Calculated results with some random noise added

approximate HSE06 run on wurtzite AlN [P63mc], first-neighbour pair formed by a single N vacancy and the Ga_Al substitutional defect finished: binding energy (positive if they attract) (Ga_Al(0) + v_N(+1) → Ga_Al–v_N(+1)) = 0.9 eV
approximate HSE06 run on β-Ga2O3 [C2/m], nearest-neighbor pair of sulfur in place of one oxygen atom and beryllium replacing a gallium atom (remark: S_O(+4) may not be converged; the host may rearrange around S_O(+4)) finished: binding energy (positive if they attract) (Fermi level at the host's own trapped hole's level) = 1.57 eV
approximate HSE06 run on 4H-SiC, Ga-on-Si substitution next to the Ga-on-Si substitution finished: stabilization energy of the pair in Ga_Si(-1) + Ga_Si(-1) → Ga_Si–Ga_Si(-2) = -0.22 eV
approximate HSE06 run on monoclinic ZrO2 [P21/c], complex of substitutional Ga on the Zr sublattice and Nb at a Zr site finished: neutral complex dissociation energy = 3.08 eV
approximate HSE06 run on α-Al2O3, Zn_Al-V_O pair finished: neutral binding energy = 4.41 eV
approximate HSE06 run on wurtzite GaN [P63mc], O on the N sublattice in the first coordination shell of O on the N sublattice finished: neutral binding energy = -0.8 eV
approximate HSE06 run on diamond cubic Si [Fd-3m], As_Si substitutional defect and one N atom in an interstitial position on neighbouring sites finished: neutral complex dissociation energy = 1.61 eV